Estimated by a model fitted to DFT

tetragonal SrTiO3, C-K pair (C_Ti–K_Sr) | ML-estimated HSE06 | binding energy for neutral pair from neutral constituents (isolated defects minus complex) 0.46 eV
HfO2 (Pca21), Te on O's site next to interstitial Cr | surrogate HSE06 | binding energy for (Te_O-Cr_i)^{2+} from Te_O^{0} + Cr_i^{2+} (isolated defects minus complex) 0.73 eV
β-Si3N4, Sr-O pair (Sr_Si–O_i) | surrogate HSE06 (remark: shallow levels aren't counted) | trap level Et − Ev (2-/4-) 3.61 eV
ZnTe, Mg-vacancy pair (Mg_Zn–v_Zn) | estimated HSE06 | binding energy for (Mg_Zn-v_Zn)^{-} from Mg_Zn^{0} + v_Zn^{-} (isolated defects minus complex) 0.15 eV
wurtzite BeO (No. 186), In-Sb pair (In_Be–Sb_Be) | estimated HSE06 | binding energy for Fermi level in the middle of the gap (isolated defects minus complex) -0.65 eV
α-quartz SiO2 (No. 154), Cd-Hf pair (Cd_Si–Hf_Si) | ML-HSE06 (remark: shallow levels aren't counted) | trap level Et − Ev (0/-) 2.34 eV
θ-Al2O3, vacancy-mediated Sr diffusion on the Al sublattice, -4 charge state | ML-r2SCAN | migration barrier 2.99 eV
Si, Cl-Na pair (Cl_Si–Na_i) | ML-HSE06 | binding energy for (Cl_Si-Na_i)^{0} from Cl_Si^{0} + Na_i^{+} + e⁻ (isolated defects minus complex) 1.02 eV
CdTe, Mo hopping between interstitial positions, +2 charge state | ML-estimated r2SCAN | migration barrier 0.86 eV
bixbyite Y2O3, Ga-Zr pair (Ga_Y–Zr_Y) | ML-HSE06 | binding energy for (Ga_Y-Zr_Y)^{+} from Ga_Y^{0} + Zr_Y^{+} (isolated defects minus complex) 0.23 eV
GaP, C hopping between interstitial positions, -2 charge state | ML-predicted HSE06 | migration barrier 1.21 eV
2H-MoS2 (No. 194), S-Ni pair (S_Mo–Ni_i) | estimated HSE06 | binding energy for Fermi level at the conduction band minimum (isolated defects minus complex) 0.95 eV
AlAs, Ge hopping between interstitial positions, +4 charge state | estimated HSE06 | migration barrier 2.03 eV
MgO, Fe-Sc pair (Fe_Mg–Sc_Mg) | ML-estimated HSE06 | binding energy for (Fe_Mg-Sc_Mg)^{3+} from Fe_Mg^{2+} + Sc_Mg^{+} (isolated defects minus complex) -0.89 eV
c-BAs, C-F pair (C_B–F_As) | ML-estimated HSE06 | binding energy for (C_B-F_As)^{0} from C_B^{0} + F_As^{0} (isolated defects minus complex) 2.03 eV
monoclinic ZrO2 (No. 14), Ca-N pair (Ca_Zr–N_i) | ML-HSE06 | binding energy for neutral pair from neutral constituents (isolated defects minus complex) 3.48 eV
diamond (C), vacancy-Ni pair (v_C–Ni_i) | ML-estimated HSE06 (remark: shallow levels aren't counted) | trap level Et − Ev (-/2-) 4.8 eV
HfSiO4 (No. 141), P-Ta pair (P_O–Ta_Hf) | ML-estimated HSE06 | binding energy for (P_O-Ta_Hf)^{-} from P_O^{-} + Ta_Hf^{0} (isolated defects minus complex) 0.74 eV
4H-SiC (No. 186), Au-Ru pair (Au_Si–Ru_Si) | estimated HSE06 | binding energy for Fermi level in the middle of the gap (isolated defects minus complex) 1.34 eV
2H-WS2 (No. 194), Cl-Zn pair (Cl_S–Zn_W) | ML-predicted HSE06 | binding energy for neutral pair from neutral constituents (isolated defects minus complex) 2.17 eV
zinc-blende BN, Be hopping between interstitial positions, +2 charge state | surrogate r2SCAN | migration barrier 1.72 eV
β-Ga2O3 (C2/m), Na on Ga's site next to interstitial Na | ML-predicted HSE06 | binding energy for (Na_Ga-Na_i)^{-} from Na_Ga^{2-} + Na_i^{+} (isolated defects minus complex) 1.33 eV
GaN, P-vacancy pair (P_Ga–v_Ga) | surrogate HSE06 (remark: shallow levels aren't counted) | trap depth Ec − Et (0/-) 1.55 eV
rhombohedral LaAlO3, Bi hopping between interstitial positions, +1 charge state | ML-estimated r2SCAN | migration barrier 1.14 eV
rutile SnO2, Mo-vacancy pair (Mo_Sn–v_Sn) | ML-HSE06 | binding energy for (Mo_Sn-v_Sn)^{2+} from Mo_Sn^{2+} + v_Sn^{0} (isolated defects minus complex) 1.38 eV
ZnSe, Se-Na pair (Se_Zn–Na_i) | surrogate HSE06 | binding energy for Fermi level at the conduction band minimum (isolated defects minus complex) 1.25 eV
zircon-type ZrSiO4, Ta hopping between interstitial positions, +3 charge state | ML-HSE06 | migration barrier 0.63 eV
cubic In2O3, Te-Cr pair (Te_O–Cr_i) | ML-estimated HSE06 (remark: shallow levels aren't counted) | trap level Et − Ev (5+/3+) 0.57 eV
hexagonal La2O3, Be-C pair (Be_La–C_La) | ML-predicted HSE06 (remark: shallow levels aren't counted) | trap level Et − Ev (5+/4+) 0.11 eV
cubic Sc2O3 (No. 206), vacancy-Co pair (v_O–Co_i) | surrogate HSE06 (remark: shallow levels aren't counted) | trap level Et − Ev (+/0) 4.71 eV
wurtzite ZnO (P63mc), In on Zn's site next to interstitial Mn | ML-estimated HSE06 | binding energy for neutral pair from neutral constituents (isolated defects minus complex) 0.12 eV
ordered Hf0.5Zr0.5O2 (No. 7), Cd-Te pair (Cd_Hf–Te_O), ordered alloy phase | ML-predicted HSE06 | binding energy for (Cd_Hf-Te_O)^{4+} from Cd_Hf^{0} + Te_O^{4+} (isolated defects minus complex) 3.76 eV